Surrogate-model predictions

Task: estimate the surrogate r²SCAN+rVV10 result for R32 Ni3S2(10-11) on Pm-3m ScPd3(110).
Answer: W_sep 2.21 J/m2

Q: What does surrogate r²SCAN+rVV10 give for MoO₂(010) with a Rh(001) overlayer (remark: this method has passed no lab check, and failed one on pairs that react)?
A: The W_sep is 2.32 J/m2.

Q: What does surrogate r²SCAN+rVV10 give for RbHoSe₂(0001) on top of CaMg₂Sb₂(0001)?
A: The W_sep is 0.25 J/m2.

Task: estimate the surrogate r²SCAN+rVV10 result for LaRh₂(100) on top of Pd(110).
Answer: W_sep 4.02 J/m2

Q: What does surrogate r²SCAN+rVV10 give for Cu₆Sn₅(001) on top of YRh₂(110)?
A: The W_sep is 3.07 J/m2.

Task: estimate the surrogate r²SCAN+rVV10 result for P63/mmc Co(0001) on I4/mcm Ta2B(101).
Answer: W_sep 4.28 J/m2

Task: estimate the surrogate r²SCAN+rVV10 result for Ba₂In₂O₅(100) on top of InN(101̄0).
Answer: W_sep 2.42 J/m2

Task: estimate the surrogate r²SCAN+rVV10 result for δ-NbN(100) on top of cubic ZnS(111)A (remark: this method failed a lab check: work of separation).
Answer: W_sep 0.94 J/m2

Q: What does surrogate r²SCAN+rVV10 give for Ag(001) on Ni2Si(100) (Co2Si structure) (remark: this method has passed no lab check, and failed one on pairs that react)?
A: The W_sep is 2.34 J/m2.

Q: What does surrogate r²SCAN+rVV10 give for SrRuO₃(010) on top of NdS₂(100) (remark: this method failed a lab check: work of separation)?
A: The W_sep is 2.51 J/m2.

Q: What does surrogate r²SCAN+rVV10 give for Ta₂C(0001) on top of WSe₂(0001) (remark: this method failed a lab check: work of separation)?
A: The W_sep is 1.26 J/m2.

Q: What does surrogate r²SCAN+rVV10 give for BiOI(001) on top of cubic ZnS(110)?
A: The W_sep is 0.18 J/m2.

Task: estimate the surrogate r²SCAN+rVV10 result for FeNi(101) on top of AlPO₄(0001) (remark: this method failed a lab check: work of separation).
Answer: W_sep 1.7 J/m2

Task: estimate the surrogate r²SCAN+rVV10 result for Ni(111) on top of Fe₂B(001).
Answer: W_sep 4.43 J/m2

Q: What does surrogate r²SCAN+rVV10 give for Pm-3m HoRh(110) on C2/m BaBiO3(10-1) (remark: this method failed a lab check: work of separation)?
A: The W_sep is 3.62 J/m2.

Q: What does surrogate r²SCAN+rVV10 give for Ir₂Si(001) on top of VTc(100)?
A: The W_sep is 5.19 J/m2.

Q: What does surrogate r²SCAN+rVV10 give for TmAu(111) on top of Na₃As(0001) (remark: this method failed a lab check: work of separation)?
A: The W_sep is 1.33 J/m2.

Q: What does surrogate r²SCAN+rVV10 give for V₂O₅(001) with a Ca(111) overlayer (remark: this method failed a lab check: a work of adhesion's change between two substrates)?
A: The W_sep is 3.49 J/m2.

Q: What does surrogate r²SCAN+rVV10 give for Fm-3m CoO(100) on P-3m1 Mg3Nb6O11(10-10)?
A: The W_sep is 1.25 J/m2.

Q: What does surrogate r²SCAN+rVV10 give for Ir₂P(100) on top of bcc W(100)?
A: The W_sep is 6.27 J/m2.

Task: estimate the surrogate r²SCAN+rVV10 result for Sr-terminated SrSnO₃(010) with a Sc(0001) overlayer (remark: this method failed a lab check: a work of adhesion's change between two substrates).
Answer: W_sep 1.75 J/m2

Q: What does surrogate r²SCAN+rVV10 give for GaAs(110) on top of YSF(101̄0)?
A: The W_sep is 0.73 J/m2.

Task: estimate the surrogate r²SCAN+rVV10 result for Nd(0001) on top of RuAs₂(001) (remark: this method failed a lab check: work of separation).
Answer: W_sep 3.27 J/m2

Q: What does surrogate r²SCAN+rVV10 give for RuO₂(110) on top of BiAlO₃(112̄0) (remark: this method failed a lab check: work of separation)?
A: The W_sep is 1.09 J/m2.